ML estimates for known or invented materials (not first-principles results).

With ML-DFT-r2SCAN, we obtain for Y5Si3 [I4/mcm] an ω_p,max of 2.01 eV.

Calculations on Sm3HfTi3Si2 [C2/m] with ML-DFT-r2SCAN yield an ω_p,max of 1.88 eV.

Calculations on Ti6Bi2As [P-62m] with ML-DFT-r2SCAN yield an ω_p,max of 1.97 eV.

Calculations on GaRu4Zr3 [Pmmm] with ML-DFT-r2SCAN yield an ω_p,max of 4.62 eV.